orthorhombic InRhSe3 (Pnma) by ML-r²SCAN+rVV10 shifted to the HSE06 gap => direct optical absorption coefficient α at λ = 589 nm 12.2 per μm
Co3CrO8 (C2/m) by ML-r²SCAN+U+rVV10 shifted to the HSE06 gap => direct optical absorption coefficient α at λ = 589 nm 0.3 per μm
SnF3 (P42/mcm) by ML-r²SCAN shifted to the HSE06 gap => direct optical absorption coefficient α at λ = 589 nm 0.0 per μm
monoclinic Br6SrTh (C2/c) by ML-r²SCAN+rVV10 shifted to the HSE06 gap => direct optical absorption coefficient α at λ = 589 nm 0.0 per μm
orthorhombic Ca2SiO4 (C2S) (Imma) by ML-r²SCAN+rVV10 shifted to the HSE06 gap => direct optical absorption coefficient α at λ = 589 nm 0.0 per μm
orthorhombic Br21Hg3Na3Pb8S2 (Amm2) by ML-r²SCAN+rVV10 shifted to the HSE06 gap => direct optical absorption coefficient α at λ = 589 nm 0.0 per μm
NaRhGeS4 (Imma) by ML-r²SCAN shifted to the HSE06 gap => direct optical absorption coefficient α at λ = 589 nm 0.5 per μm
hexagonal GaLa3O9W (P63) by ML-r²SCAN shifted to the HSE06 gap => direct optical absorption coefficient α at λ = 589 nm 0.0 per μm
monoclinic GdHOSe (P21/m) by ML-r²SCAN shifted to the HSE06 gap => direct optical absorption coefficient α at λ = 589 nm 0.0 per μm
Ag2GeO4 (Fddd) by ML-r²SCAN shifted to the HSE06 gap => direct optical absorption coefficient α at λ = 589 nm 35.5 per μm
triclinic Fr3KS7Se8U2 (P1) by ML-r²SCAN+rVV10 shifted to the HSE06 gap => direct optical absorption coefficient α at λ = 589 nm 2.6 per μm
triclinic BO8P2RbZn (P-1) by ML-r²SCAN shifted to the HSE06 gap => direct optical absorption coefficient α at λ = 589 nm 0.0 per μm
C10H18MnN4O10 (C2/m) by ML-r²SCAN+U shifted to the HSE06 gap => direct optical absorption coefficient α at λ = 589 nm 0.0 per μm
rhombohedral AcBr2F (R3m) by ML-r²SCAN shifted to the HSE06 gap with spin–orbit coupling => direct optical absorption coefficient α at λ = 589 nm 0.0 per μm
orthorhombic BiHf2O7Pr (Ima2) by ML-r²SCAN shifted to the HSE06 gap => direct optical absorption coefficient α at λ = 589 nm 0.0 per μm
monoclinic BaO8OsP2 (C2/m) by ML-r²SCAN shifted to the HSE06 gap => direct optical absorption coefficient α at λ = 589 nm 0.1 per μm